ML-r2SCAN+rVV10 predicts that aluminum tantalate (010) on top of thorium(IV) nitride (0001) (remark: this method failed a lab check) has a work of interfacial separation of 1.56 J/m2.
ML-r2SCAN+rVV10 gives ruthenium diboride (001) on top of cesium chloride (100) (remark: this method failed a lab check) a work of interfacial separation of 0.57 J/m2.
ML-r2SCAN+rVV10 predicts that hafnium germanate (001) on top of rhombohedral alumina (01-12) (remark: this method failed a lab check) has a work of interfacial separation of 2.53 J/m2.
ML-r2SCAN+rVV10 predicts that indium disilicate (110) on top of silver bromide (100) (remark: this method failed a lab check) has a work of interfacial separation of 0.65 J/m2.
ML-r2SCAN+rVV10 gives ruthenium (10-10) on top of hexagonal zinc sulfide (10-10) [4H polytype] (remark: this method failed a lab check) a work of interfacial separation of 2.04 J/m2.
ML-r2SCAN+rVV10 gives I41/amd NbBO4(100) on Pnma SrCaSi(001) (remark: this method failed a lab check) a work of interfacial separation of 1.50 J/m2.
ML-r2SCAN+rVV10 gives P63/mmc V2AlC(0001) on R-3 ScCl3(0001) (remark: this method failed a lab check) a work of interfacial separation of 0.89 J/m2.
ML-r2SCAN+rVV10 predicts that V3Sn (110) on top of copper (111), lattice match 3 (remark: this method failed a lab check) has a work of interfacial separation of 4.01 J/m2.
ML-r2SCAN+rVV10 gives gadolinium tantalate (001) on top of nickel disilicide (110) (remark: this method failed a lab check) a work of interfacial separation of 1.07 J/m2.
ML-r2SCAN+rVV10 predicts that Fd-3m MgAl2O4(100) on P-4m2 AlInAs2(100) [zincblende (110)] (remark: this method failed a lab check) has a work of interfacial separation of 2.00 J/m2.
ML-r2SCAN+rVV10 predicts that zirconium digermanide (001) on top of calcium oxide (100) (remark: this method failed a lab check) has a work of interfacial separation of 0.83 J/m2.
ML-r2SCAN+rVV10 predicts that AgScO2 (01-12) on top of hexagonal molybdenum ditelluride (0001) (remark: this method failed a lab check) has a work of interfacial separation of 0.46 J/m2.
ML-r2SCAN+rVV10 predicts that platinum (100) on top of nickel monoaluminide (110) (remark: this method failed a lab check) has a work of interfacial separation of 4.67 J/m2.
ML-r2SCAN+rVV10 gives indium (101) on top of yttrium indium oxide (10-10) (remark: this method failed a lab check) a work of interfacial separation of 1.12 J/m2.
ML-r2SCAN+rVV10 predicts that magnesium oxide (100) on top of Bi2TeO6 (010), lattice match 2 (remark: this method failed a lab check) has a work of interfacial separation of 1.06 J/m2.
ML-r2SCAN+rVV10 gives nickel disilicide (110) on top of InGaN2 (010) [wurtzite (10-10)] (remark: this method failed a lab check) a work of interfacial separation of 2.19 J/m2.
ML-r2SCAN+rVV10 gives Ti8C5 (01-12) on top of PtIn2 (111) (remark: this method failed a lab check) a work of interfacial separation of 2.14 J/m2.
ML-r2SCAN+rVV10 predicts that titanium monosilicide (110) on top of chromia (10-11) (remark: this method failed a lab check) has a work of interfacial separation of 2.32 J/m2.
ML-r2SCAN+rVV10 predicts that indium nitride (11-20) on top of Bi2Te2S (0001) (remark: this method failed a lab check) has a work of interfacial separation of 0.46 J/m2.
ML-r2SCAN+rVV10 gives tantalum diantimonide (20-1) on top of zirconium (10-10) (remark: this method failed a lab check) a work of interfacial separation of 3.11 J/m2.
ML-r2SCAN+rVV10 predicts that dinickel silicide (001) on top of Te3SeO8 (001) (remark: this method failed a lab check) has a work of interfacial separation of 1.06 J/m2.
ML-r2SCAN+rVV10 predicts that aluminum fluoride (01-12) on top of bismuth telluride (0001) (remark: this method failed a lab check) has a work of interfacial separation of 0.16 J/m2.
ML-r2SCAN+rVV10 gives aluminum (100) on top of BaAg2 (011) (remark: this method failed a lab check) a work of interfacial separation of 1.41 J/m2.
ML-r2SCAN+rVV10 gives magnesium orthosilicate (101) on top of Sr3As4 (010) (remark: this method failed a lab check) a work of interfacial separation of 1.29 J/m2.